Predictions of a model fitted to DFT for real and hypothetical materials (not first-principles results):

With ML-r²SCAN shifted to the HSE06 gap, we obtain for orthorhombic As6 C12 Rh2 Se7 Sr1 (space group Imma) a birefringence (λ = 589 nm) of 0.29. Calculations on C2H8Cl2MnTa4O2 (space group Iba2) with ML-r²SCAN+rVV10 yield a ZPE of 144 meV/atom. Calculations on rhombohedral Sc₂Al₂C₃ (scandium aluminum carbide) (space group R-3m) with ML-DFT-r2SCAN yield a V/N of 12.2 Å3/atom. With ML-DFT-r2SCAN, we obtain for Ti4Ag4IrRu3 (space group I4mm) a smallest principal Drude plasma energy ħω_p of 2.05 eV. With ML-r²SCAN+rVV10 with HSE06 band edges, we obtain for hexagonal AcBr₃(11-20)/cubic BaSnO₃(100) a ΔEc (AcBr₃ relative to BaSnO₃) of 2.71 eV. Calculations on hexagonal intermetallic BaNi₃Au₂ (space group P6/mmm) with ML-DFT-r2SCAN yield a reflectance (λ = 450 nm) of 50.4 %. With ML-r²SCAN+rVV10 shifted to the HSE06 gap, we obtain for orthorhombic Ag2 Na2 Se3 Te3 Th2 (space group Cmcm) a refractive index at 589 nm for light polarized along c of 3.25. With ML-r²SCAN+U, we obtain for orthorhombic Rb₂CoO₃ (rubidium cobalt oxide) (space group Cmce) a phonon free energy Fph(1000 K) of -343 meV/atom. With ML-r²SCAN with spin–orbit coupling, we obtain for monoclinic As2 Ba1 S4 (space group Cc) a conduction-band spin splitting of 10.9 meV. Calculations on cubic Co₂HfO₄ (cobalt hafnium oxide) (space group Fd-3m) with ML-r²SCAN+U yield a longitudinal elastic wave velocity (vl) of 5.78 km s⁻¹. Calculations on La6Os2Ge (space group C2/m) with ML-DFT-r2SCAN yield a color coordinate L* of 78.2. With ML-DFT-r2SCAN, we obtain for monoclinic Ti₄WS₄ (titanium tungsten sulfide) (space group P2₁/m) a ρ_calc of 5.73 g cm⁻³.